Approximate values: calculated results with some random noise added.

At the approximate r2SCAN meta-GGA level, the free energy of segregation to grain boundaries for Ir in Ag at 550 K is about -0.24 eV.
For the work of separation of a Ba2TiO4 (10-1)/ZnTe (110) junction, approximate r²SCAN+rVV10 yields 1.1 J/m².
The short answer is that the approximate r²SCAN+rVV10 unrelaxed work of separation for the monolayer phosphorene/TiSe2 interface is 0.4 J/m².
In the approximate r2SCAN meta-GGA description of Si0.5Ge0.5 on (111) Si with C substitution for either Ge or Si at the interface (1.95×10¹⁴ atoms/cm²) (remark: the alloy is an ordered stand-in), the segregation energy (from the interior of Si0.5Ge0.5) is -0.04 eV.
Modelling In0.25Ga0.75As on GaAs(001) with F incorporated interstitially at the interface (1.56×10¹⁴ atoms/cm²) with approximate HSE06 hybrid DFT, one finds that the partition energy (inside In0.25Ga0.75As less inside GaAs) is about -0.03 eV.
The approximate HSE06 hybrid DFT result for the segregation energy (from the interior of Ge) of antimony occupying Ge or Si lattice sites at the interface of germanium on (110)-oriented silicon (1.59×10¹⁴ atoms/cm²) is 0.01 eV.
Evaluating the hole barrier from the first layer into the second for the Al0.375Ga0.625As0.875Sb0.125/AlGaAs (Al content 18.75%) interface, coherently strained to (001)-oriented GaAs with approximate HSE06 + SOC gives 0.2 eV.
Question: For a HfSe2 (0001)/RbLaS2 (0001) stack, what is the conduction offset (film less substrate) in approximate r²SCAN+rVV10 with HSE06 band edges? Answer: -3.17 eV.
Within approximate r²SCAN+rVV10, the work of separation for In (101) bonded to ZnO (11−20) (remark: this method failed a lab check: a work of adhesion's change between two substrates) comes to 1.1 J/m².
With the approximate r2SCAN meta-GGA functional, the segregation energy (from the interior of Si) for N_Si at the GaP/Si(001) heterointerface (1.69×10¹⁴ atoms/cm²) (remark: another sort of site lies lower) works out to about -0.52 eV.
The table lists the approximate r²SCAN+rVV10 work of separation for P63/mmc C(0001) on I-4 Ni3P(110) as about 0.51 J/m².
In the case of the GaAsSb (Sb content 56.25%)/In0.4375Ga0.5625As0.375Sb0.625 interface, coherently strained to (001)-oriented InAs, the electron barrier from the first layer into the second from approximate HSE06 + SOC is about -0.2 eV.
The predicted migration barrier (within the (1 0 0) plane) for P hopping between interstitial positions in monoclinic HfO2 (P21/c, 1- charge state), using approximate HSE06 hybrid DFT, is about 1.78 eV.
Property: work of separation; system: Pd(111) on LiAlO2(100) (γ-LiAlO2 structure) (remark: this method failed a lab check: a work of adhesion's change between two substrates); approximate r²SCAN+rVV10 value: about 0.51 J/m².
The approximate r2SCAN meta-GGA data give the segregation energy (from the interior of In0.25Ga0.75N) for a substitutional Be impurity (Ga or In site) at the In0.25Ga0.75N/GaN(0001) interface (2.85×10¹⁴ atoms/cm²) as about 0.15 eV.
As for a complex of interstitial O and C on the Si site (O_i–C_Si) in 4H-SiC (P63mc) (remark: C_Si–O_i(+1) can rearrange into a lower defect; C_Si–O_i can rearrange into a lower defect), the transition level above valence band (+1/0) with approximate HSE06 hybrid DFT comes out at about 1.27 eV.
Question: For a complex of a S dopant on an O site and a Ca dopant on a Hf site (S_O–Ca_Hf) in monoclinic HfO2 (remark: Ca_Hf–S_O(+4) may not be converged; the host may rearrange around Ca_Hf(0)), what is the binding energy (positive if they attract) (Ca_Hf(0) + S_O(+4) → Ca_Hf–S_O(+4)) in approximate HSE06 hybrid DFT? Answer: 3.09 eV.
